ML-DFT-r2SCAN gives a film of Yb on AlSb(001) an interface energy of -1.80 J/m².

ML-DFT-r2SCAN predicts that ZrB12 on InGaP2(110) has an interface energy of 1.47 J/m².

ML-DFT-r2SCAN predicts that a film of VGe₂ on BP(001) has an interface energy of 1.49 J/m².

ML-DFT-r2SCAN predicts that CoSi on InAlP2(001) has an interface energy of 1.73 J/m².

ML-DFT-r2SCAN predicts that a film of Mo₂N on AlGaSb₂(001) has an interface energy of 0.81 J/m².

ML-DFT-r2SCAN gives La3In on AlGaN2(0001) an interface energy of -0.12 J/m².

ML-DFT-r2SCAN predicts that a film of PtGe₂ on 3C-SiC(001) has an interface energy of 1.00 J/m².

ML-DFT-r2SCAN predicts that a film of PtCoO₂ on AlGaSb₂(110) has an interface energy of -3.19 J/m².

ML-DFT-r2SCAN gives a film of TiPt₈ on GaAs(001) an interface energy of 0.20 J/m².

ML-DFT-r2SCAN gives Ru2Si on β-Ga2O3(-201) an interface energy of 1.40 J/m².

ML-DFT-r2SCAN predicts that a film of Eu on ZnSe(110) has an interface energy of -4.46 J/m².

ML-DFT-r2SCAN gives a film of TaB₂ on InAlP₂(110) an interface energy of 1.19 J/m².

ML-DFT-r2SCAN predicts that a film of Rh₂Sn on BeTe(110) has an interface energy of 0.76 J/m².

ML-DFT-r2SCAN gives Fe on CdSe(000-1) an interface energy of 2.95 J/m².

ML-DFT-r2SCAN predicts that a film of In on F-terminated diamond(110) has an interface energy of -4.42 J/m².

ML-DFT-r2SCAN predicts that a film of Zn on AlGaN₂(10-10) has an interface energy of 1.40 J/m².

ML-DFT-r2SCAN gives TiNi on Si(111), with segregated Al an interface energy of -0.21 J/m².

ML-DFT-r2SCAN gives PtGa2 on GaN(0001) an interface energy of 1.53 J/m².

ML-DFT-r2SCAN predicts that a film of ZrZn on Ga₂AsSb(001) has an interface energy of -0.09 J/m².

ML-DFT-r2SCAN predicts that a film of MgPd on 6H-SiC(0001) has an interface energy of 1.78 J/m².

ML-DFT-r2SCAN gives a film of TaB on ZnTe(110) an interface energy of 2.11 J/m².

ML-DFT-r2SCAN predicts that LaPd3 on GaN(000-1) has an interface energy of 1.16 J/m².

ML-DFT-r2SCAN predicts that a film of PtPb₄ on SiGe(001) has an interface energy of 0.59 J/m².

ML-DFT-r2SCAN gives a film of Ti₂AlN on AlAs(001) an interface energy of 0.12 J/m².

ML-DFT-r2SCAN predicts that a film of Pd₂Si on ZnSe(001) has an interface energy of 1.22 J/m².

ML-DFT-r2SCAN gives a film of NbPt₂ on AlGaSb₂(110) an interface energy of 0.32 J/m².

ML-DFT-r2SCAN predicts that a film of Zr₃Au on c-BN(110) has an interface energy of 2.52 J/m².

ML-DFT-r2SCAN predicts that a film of Pd₂Si on InAlAs₂(110) has an interface energy of 0.86 J/m².

ML-DFT-r2SCAN predicts that a film of ScB₂ on ZnTe(001) has an interface energy of 0.91 J/m².

ML-DFT-r2SCAN gives a film of Fe₃Si on Ge(111) an interface energy of 1.91 J/m².

ML-DFT-r2SCAN gives a film of LaIr₅ on InGaAs₂(110) an interface energy of -0.47 J/m².

ML-DFT-r2SCAN gives a film of Er₃Si₅ on AlGaN₂(10-10) an interface energy of 0.23 J/m².